Properties predicted by machine learning for materials that may not exist.

- W0.37Ta0.15B0.48 glass: ML-r2SCAN meta-GGA (remark: a learned potential made the glass) formation energy E_f -0.10 eV atom⁻¹
- ThHf7O16(100) in No. 225, from the bulk band edges: ML-r2SCAN+U VBM depth below vacuum 5.98 eV
- As0.12Te0.69H0.19 glass: ML-r2SCAN+rVV10 (remark: a learned potential made the glass) formation energy E_f 0.05 eV atom⁻¹
- hexagonal La(0001)/Sm3NbO7(001) [Cmcm]: ML-r2SCAN+rVV10 with HSE06 band edges (remark: this method failed a lab check; 4f levels left out) ΦBn 0.34 eV
- Ti6MnAs in No. 200: ML-r2SCAN meta-GGA predicted VBM–CBM gap 0.00 eV
- SiCaBOxNy glass (Si:Ca:B = 80:12:8, O:N = 48:52): ML-r2SCAN meta-GGA (remark: a learned potential made the glass) static dielectric constant 7.37
- Fr6Cr3W3Cl15O11 in No. 15: ML-r2SCAN+U+rVV10 effective mass of electrons 28 mₑ
- CdAlSbS in No. 160, Si-on-Sb substitution: ML-HSE06 hybrid DFT (remark: further charges may be stable) (0/1-) charge transition level above the VBM 0.11 eV